Properties predicted by machine learning for possibly hypothetical materials (not first-principles results):

Task: estimate the ML-r2SCAN meta-GGA result for Hf2Co2Ni3Pd2 in P-1.
Answer: plasma frequency 2.95 eV

Q: What does ML-r2SCAN meta-GGA give for the (001) face of AgZn2WO6 in P1?
A: The ionization potential is 6.39 eV.

Task: estimate the ML-r2SCAN meta-GGA result for Rb7Mg3Tc2Ta2O12F9 in P4/nmm.
Answer: energy of formation -2.84 eV per atom

Task: estimate the ML-r2SCAN meta-GGA result for a single Si ↔ As site swap in Si11As7 in P2/m (charge: 0).
Answer: energy to exchange two nearby atoms 0.97 eV

Q: What does ML-r2SCAN meta-GGA give for amorphous Si86Y14 oxide (remark: a learned potential made the glass)?
A: The formation energy is -3.02 eV/atom.

Task: estimate the ML-r2SCAN meta-GGA result for V3Mo2Cu3N in P6_3/mcm.
Answer: bulk modulus 217 GPa

Task: estimate the ML-r2SCAN+rVV10 result for the (10-12) face of Cs6AlSb3 in P6_3/mmc.
Answer: surface energy 0.29 J/m²

Q: What does ML-HSE06+SOC give for the ZnxCd1−xSe (x = 0.25)–GaP1−xSbx (x = 0.875) heterointerface, pseudomorphic on InP(001) (remark: this method failed a lab check)?
A: The electron barrier from the first layer into the second is 0.73 eV.

Q: What does ML-HSE06 hybrid DFT give for Ca4Hf3ZrO12 in R-3?
A: The predicted band gap is 6.22 eV.

Task: estimate the ML-r2SCAN meta-GGA result for Li5InMo4O16 in C2/c.
Answer: hole mass 11.2 m_e

Q: What does ML-HSE06 hybrid DFT give for Sr2TeTiO6 in P-4m2?
A: The predicted band gap is 2.34 eV.

Q: What does ML-r2SCAN+rVV10 give for ScTaO4(110) [P2/c]/CdSe(110) [F-43m] (remark: this method failed a lab check)?
A: The work of separation is 0.41 J/m².